Surrogate-model predictions

Calculations on HfSe2(0001) on a MgI2(0001) substrate with ML-estimated r²SCAN+rVV10 yield a separation work of 0.21 J/m². With ML-estimated r²SCAN+rVV10, we obtain for P21/c Sr2B2O5(001) on R-3c InF3(10-14) a separation work of 2.05 J/m². With ML-estimated r²SCAN+rVV10, we obtain for Pnma BaCl2(001) on P2/c ScTaO4(010) a separation work of 0.58 J/m². Calculations on Ba(110) on LaPO4(010) (monazite structure) with ML-estimated r²SCAN+rVV10 (remark: this method failed a lab check: a work of adhesion's change between two substrates) yield an ideal work of separation (W_sep) of 0.65 J/m².